Surrogate-model predictions

The Ga–O complex (Ga_C–O_C) in 3C-silicon carbide was studied in surrogate HSE, where its E_b (energy released on pairing) for neutral defects equals 2.21 eV.

Within ML-estimated HSE, Sn on Hf's site next to interstitial Cu in HfO2 (Pca21) (remark: shallow levels aren't counted) is found to have a trap level E_t − E_v (3+/2+) of 0.62 eV.